Approximate values: calculated results with some random noise added.

What does approximate DFT (r2SCAN) give for the binding energy (positive if they attract) (Al_Hf(0) + F_O(+1) → Al_Hf–F_O(+1)) of Al on Hf's site next to F on O's site in HfZrO4 (Pc, an ordered alloy)? about -0.02 eV.
Within approximate r2SCAN+rVV10 with HSE06 band edges, the hole barrier for the D019 Ti₃Al(0001)/hexagonal GaN(112̄0) interface (remark: this method failed a lab check: a barrier's change between two metals on one substrate) comes to about 2.56 eV.
Using approximate r2SCAN+rVV10, we find that the work of separation for Pm-3m VRh3(110) on I41/amd HfSiO4(101) (remark: this method failed a lab check: work of separation) is about 1.25 J/m².
Entry for Mg in place of Ga or In at the interface of In0.5Ga0.5As on InP(001) (1.43×10¹⁴ per cm²): approximate hybrid DFT (HSE06) segregation energy (from the interior of InP) = about -0.17 eV.
Approximate r2SCAN+rVV10 with HSE06 band edges puts the hole barrier from the lower sheet into the upper for the 2D heterostructure MoSSe/W₀.₂₅Mo₀.₇₅Te₂ (remark: this method failed a lab check: barrier for holes) at 0.53 eV.
When a vacancy on the oxygen sublattice paired with a vacancy on the titanium sublattice in rutile (titanium dioxide) (remark: sensitive to the host's soft mode) is treated with approximate DFT (r2SCAN), the lowest energy found relative to the nearest pair (charge -2, 3.49 Å apart) is 1.17 eV.
Question: For Ga on As's site next to Te on As's site in zinc-blende GaAs (F-43m), what is the transition level below conduction band (0/-1) in approximate hybrid DFT (HSE06)? Answer: about 0.79 eV.
Here the top of the highest hop in which the guest moves for diffusion of gold-site zirconium via gold vacancies in fcc gold (Fm3̄m) is given by approximate DFT (r2SCAN) as 1.25 eV.
Approximate r2SCAN (VASP, unrelaxed, k points: 4) puts the shift of the electron barrier for an amorphous Ti₀.₅₀Ge₀.₅₀ contact on Ge (sample 1) with As at void site 1 of the film, next to 3 Ti and 5 Ge atoms at about 0.0 eV.
The entry for a fluorine substitutional on oxygen paired with an yttrium substitutional on germanium in alpha-quartz germania (P3₁21) records the approximate DFT (r2SCAN) transition level above valence band (+1/0) as -0.2 eV.
For reference, the approximate DFT (r2SCAN) free energy of segregation to grain boundaries for Cd in Co at 700 K is about -0.89 eV.
Based on approximate HSE06+SOC, the shift of the electron barrier for substitutional P on Ge site 3 (5 Ti and 2 Ge neighbors) in the film of the amorphous Ti₀.₅₀Ge₀.₅₀/Ge contact (sample 1) is estimated at -0.20 eV.
